# Surrogate-model predictions (not first-principles results)

Calculations on CoTi7Bi2 [#139] with ML-r²SCAN yield a predicted electronic band gap of 0.00 eV.

With ML-r²SCAN, we obtain for YNb4Cr6Pd2W3 [#225] a predicted electronic band gap of 0.00 eV.